Estimated by a model fitted to DFT

film of hexagonal lanthanum fluoride selenide (10-12) on rock-salt lithium iodide (111) by estimated r2SCAN+rVV10 → work of separation 0.84 J/m²